Neural-network predictions for materials that may not exist:

HfCuBr (space group P4/nmm, no. 129)
functional: ML-r2SCAN
plasma frequency: 3.1 eV